Estimates for ideal, clean interfaces

a BaZnO₂(011̄2)/SrF₂(110) stack was studied in ML-estimated r2SCAN+rVV10, where its work of separation equals 1.02 J/m².
Within ML-estimated r2SCAN+rVV10, I-42d CuInSe2(110) on F-43m BeS(110) is found to have a work of separation of 0.23 J/m².